Learned estimates of DFT results for real and hypothetical materials (not first-principles results)

Task: estimate the ML-r2SCAN+rVV10 result for the neutral chlorine vacancy in CrMn6Cl12 (R-3, No. 148) (chlorine chemical potential at its upper limit).
Answer: defect formation energy 3.88 eV

Q: What does ML-r²SCAN give for the neutral nitrogen vacancy in InC4N4 (I4/m, No. 87) (nitrogen chemical potential at its upper limit)?
A: The defect formation energy is 1.29 eV.

Q: What does ML-r²SCAN give for the neutral sulfur vacancy in Sc3GeS2 (P6322, No. 182) (sulfur chemical potential at its upper limit)?
A: The defect formation energy is 4.80 eV.

Task: estimate the ML-r²SCAN result for the neutral mercury vacancy in Hg3Mo2O9 (P21/m, No. 11) (mercury chemical potential at its upper limit).
Answer: defect formation energy 3.40 eV

Q: What does ML-r²SCAN give for the neutral nickel vacancy in ThMg2Ni9 (R-3m, No. 166) (nickel chemical potential at its upper limit)?
A: The defect formation energy is 1.15 eV.

Task: estimate the ML-r2SCAN+rVV10 result for a neutral N vacancy in C6H4N4S3 (P21/c) (N-rich).
Answer: defect formation energy 1.11 eV

Q: What does ML-r²SCAN give for the neutral germanium vacancy in Mn2CoGe (Imm2, No. 44) (germanium chemical potential at its upper limit)?
A: The defect formation energy is 1.24 eV.

Task: estimate the ML-r²SCAN result for the neutral magnesium vacancy in MgHfAs2 (Pnnm, No. 58) (magnesium chemical potential at its upper limit).
Answer: defect formation energy 2.51 eV

Q: What does ML-r²SCAN give for the neutral nitrogen vacancy in UHf4N6 (Cmcm, No. 63) (nitrogen chemical potential at its upper limit)?
A: The defect formation energy is 3.82 eV.

Q: What does ML-r2SCAN+rVV10 give for the neutral bismuth vacancy in Ag3BiTe4 (C2/m, No. 12) (bismuth chemical potential at its upper limit)?
A: The defect formation energy is 1.36 eV.

Q: What does ML-r²SCAN give for a neutral S vacancy in SPd3Zn2 (P6/mmm) (S-rich)?
A: The defect formation energy is 1.39 eV.

Task: estimate the ML-r²SCAN result for a neutral Pd vacancy in Y5Pd2Ga4 (Pbam) (Pd-rich).
Answer: defect formation energy 2.18 eV

Q: What does ML-r2SCAN+rVV10 give for a neutral Al vacancy in Al5Sb3Se3 (Pmm2) (Al-rich)?
A: The defect formation energy is 2.48 eV.

Q: What does ML-r²SCAN give for the neutral zinc vacancy in Sc4ZnC3 (P63/mmc, No. 194) (zinc chemical potential at its upper limit)?
A: The defect formation energy is 0.79 eV.

Task: estimate the ML-r²SCAN result for the neutral lanthanum vacancy in LaTaO4 (P21/c, No. 14) (lanthanum chemical potential at its upper limit).
Answer: defect formation energy 13.94 eV

Task: estimate the ML-r²SCAN result for the neutral sulfur vacancy in NbSeS (P321, No. 150) (sulfur chemical potential at its upper limit).
Answer: defect formation energy 2.83 eV

Task: estimate the ML-r²SCAN result for a neutral K vacancy in K2BeSi2S5 (R3m) (K-rich).
Answer: defect formation energy 3.52 eV

Q: What does ML-r²SCAN give for the neutral sulfur vacancy in CsLiTiS3 (Cmcm, No. 63) (sulfur chemical potential at its upper limit)?
A: The defect formation energy is 3.18 eV.

Task: estimate the ML-r2SCAN+rVV10 result for a neutral Ag vacancy in Li3Ag4Be6In7S20 (I-4) (Ag-rich).
Answer: defect formation energy 1.41 eV

Q: What does ML-r²SCAN give for the neutral oxygen vacancy in SrCr3Lu4O12 (Im-3m, No. 229) (oxygen chemical potential at its upper limit)?
A: The defect formation energy is 3.72 eV.

Task: estimate the ML-r²SCAN result for the neutral copper vacancy in Cu2TaTe2Se2 (Fmm2, No. 42) (copper chemical potential at its upper limit).
Answer: defect formation energy 0.89 eV

Q: What does ML-r2SCAN+U give for a neutral O vacancy in LaMnAl11O19 (P63mc) (O-rich)?
A: The defect formation energy is 6.80 eV.

Task: estimate the ML-r2SCAN+rVV10 result for a neutral Si vacancy in InSi2Te3 (Immm) (Si-rich).
Answer: defect formation energy -0.78 eV

Q: What does ML-r²SCAN give for a neutral O vacancy in LaTmO2Te (I4mm) (O-rich)?
A: The defect formation energy is 6.85 eV.